Estimated by a model fitted to DFT

ferroelectric orthorhombic HfO2, Ca–Sr defect pair (Ca_Hf–Sr_Hf) by surrogate HSE06 (remark: shallow levels aren't counted) -> transition level ε(0/2-) measured from the VBM 1.28 eV
AlN, C–Be defect pair (C_Al–Be_i) by ML-predicted HSE06 (remark: shallow levels aren't counted) -> transition level ε(3+/+) measured from the VBM 2.29 eV